Estimated by a model fitted to DFT

Compound & Functional & Remark & Interfacial work of separation [J m⁻²] \\
\hline
film of TiSi$_2$(001) [Fddd] on Ru(10-11) [P6$_3$/mmc] & ML-r2SCAN+rVV10 & - & 5.5 \\
Fdd2 Ag2O3(110) on Fm-3m BaF2(111) & ML-r2SCAN+rVV10 & - & 0.7 \\
Fm-3m CdF2(111) on F-43m AlP(111)A & ML-r2SCAN+rVV10 & - & 1.9 \\
film of La(0001) [P6$_3$/mmc] on BaAg$_5$(10-10) [P6/mmm] & ML-r2SCAN+rVV10 & - & 2.1 \\
HfSiO$_4$(100) with an Al(001) overlayer & ML-r2SCAN+rVV10 & this method failed a lab check: a work of adhesion's change between two substrates & 0.8 \\
film of CaPdF$_6$(01-12) [R-3] on GeO$_2$(10-10) [P3$_1$21] & ML-r2SCAN+rVV10 & - & 1.6 \\
film of ZnGa$_2$O$_4$(110) [Fd-3m] on CrSBr(001) [Pmmn] & ML-r2SCAN+rVV10 & - & 0.3 \\
film of NdCd(100) [Pm-3m] on MgTe(10-10) [P6$_3$mc] & ML-r2SCAN+rVV10 & this method failed a lab check: work of separation & 1.1 \\
film of TaS$_2$(0001) [P6$_3$/mmc] on Cu$_2$ZnGeTe$_4$(001) [I-4] & ML-r2SCAN+rVV10 & this method failed a lab check: work of separation & 0.4 \\
film of LaAlO$_3$(11-20) [R-3c] on CaTiO$_3$(001) [Pnma] & ML-r2SCAN+rVV10 & - & 3.4 \\
film of HoTe(100) [Fm-3m] on Ga$_2$AsP(100) [P-4m2] [zincblende (110)] & ML-r2SCAN+rVV10 & this method failed a lab check: work of separation & 0.9 \\
Si-terminated W$_5$Si$_3$(110) with a Rh(001) overlayer & ML-r2SCAN+rVV10 & this method has passed no lab check, and failed one on pairs that react & 4.9 \\
film of Ni$_3$P(100) [I-4] on Cu$_2$CdGeTe$_4$(001) [I-42m] & ML-r2SCAN+rVV10 & this method failed a lab check: work of separation & 1.7 \\
film of CoAl(110) [Pm-3m] on RbF(100) [Fm-3m] & ML-r2SCAN+rVV10 & this method failed a lab check: work of separation & 0.4 \\
film of TaRu(111) [P4/mmm] on Pt$_2$Si(101) [I4/mmm] & ML-r2SCAN+rVV10 & - & 3.8 \\
film of SrF$_2$(110) [Fm-3m] on TlInSe$_2$(211) [I4/mcm] & ML-r2SCAN+rVV10 & - & 0.4 \\
Pm-3m HoRh(110) on I4/mcm Ir3Si(101) & ML-r2SCAN+rVV10 & - & 4.1 \\
film of GaAsO$_4$(0001) [P3$_1$21] on Ag$_2$SO$_4$(001) [Fddd] & ML-r2SCAN+rVV10 & - & 1.2 \\
P63/mmc Ti2GaC(0001) on P4/nmm BaHCl(001) & ML-r2SCAN+rVV10 & this method failed a lab check: work of separation & 0.9 \\
C2/m Ti8Se3(001) on Fm-3m Co2MnGa(110) & ML-r2SCAN+rVV10 & - & 3.3 \\
film of LaPb$_3$(110) [Pm-3m] on ZrO$_2$(110) [Fm-3m] & ML-r2SCAN+rVV10 & this method failed a lab check: work of separation & 1.5 \\
film of Ca(110) [Fm-3m] on Ca$_3$VN$_3$(001) [Cmcm] & ML-r2SCAN+rVV10 & this method failed a lab check: work of separation & 1.2 \\
film of MoP(0001) [P-6m2] on VH$_2$(111) [Fm-3m] & ML-r2SCAN+rVV10 & - & 4.2 \\
film of LiCl(100) [Fm-3m] on InF$_3$(10-11) [R-3c] & ML-r2SCAN+rVV10 & - & 0.6 \\